Neural-network predictions for materials that may not exist (not simulated directly)

* Rh2VGe [Fm-3m]: ML-DFT (r2SCAN) E$_{form}$ -0.45 eV per atom
* InAlAs$_2$/a-Sc$_{0.6}$Zr$_{0.4}$O$_{1.7}$ interface: ML-r²SCAN with hybrid band edges (remark: a learned potential made the glass; this method failed a lab check) conduction band discontinuity (insulator relative to the semiconductor) 1.61 eV
* Zn5Ga3 [Cmmm]: ML-DFT (r2SCAN) estimated energy band gap 0.00 eV
* monoclinic C$_6$H$_5$N$_3$O [#14]: ML-DFT (r2SCAN) modulus of elasticity in shear 5.9 GPa
* hexagonal ZnCuPtMg$_3$Y$_3$ [#174]: ML-DFT (r2SCAN) bulk modulus 68 GPa
* trigonal SiO$_2$(01$\bar{1}$1) on top of TiS$_2$(0001): ML-r²SCAN+rVV10 with HSE06 band edges E$_v$(film) - E$_v$(substrate) -3.41 eV
* crystalline Pd$_3$Mo–a-HfO$_2$ interface: ML-DFT (r2SCAN) (remark: a learned potential made the glass; this method failed a lab check) Φ$_m$,eff 4.60 eV
* Ta$_3$Rh–a-SiO$_2$ interface: ML-DFT (r2SCAN) (remark: a learned potential made the glass) ideal work of separation with unrelaxed surfaces 2.04 J m-2
* orthorhombic Nd$_2$GeO$_4$Se [#31]: ML-DFT (r2SCAN) hole effective mass m$_p$* 0.96 m_e
* rhombohedral BeCa$_3$Se$_4$ [#166]: ML-DFT (r2SCAN) E$_{form}$ -1.86 eV per atom
* Ba3InP3 [Pnma]: ML-DFT (r2SCAN) hole effective mass m$_p$* 0.92 m_e
* orthorhombic Ba$_3$SiN$_3$ [#64], Si–Ba exchange defect, charge: 0: ML-DFT (r2SCAN) total energy change on exchanging the positions of two nearby atoms 5.10 eV
* trigonal TiInCuSe$_3$ (01$\bar{1}$3) [#164]: ML-DFT (r2SCAN) WF 4.82 eV
* cubic GaAg$_9$Te$_6$ [#198]: ML-DFT (r2SCAN) hole effective mass m$_p$* 1.15 m_e
* MnSnH$_4$ (2L): ML-r²SCAN+rVV10 (remark: this method failed a lab check) work of separation 0.379 J m-2
* tetragonal Al$_2$CuAgS$_4$ [#121], strontium at the silver position (Sr$_{\mathrm{Ag}}$): ML-r²SCAN with HSE06 band edges (remark: further charges may be stable) E(0/+) - E$_{VBM}$ 2.46 eV